Predictions of a model fitted to DFT for known or invented materials:

We ran ML-r2SCAN meta-GGA on the (001) surface of MoPdB4 (Pmmn) and found that its surface energy is 1.9 J/m2.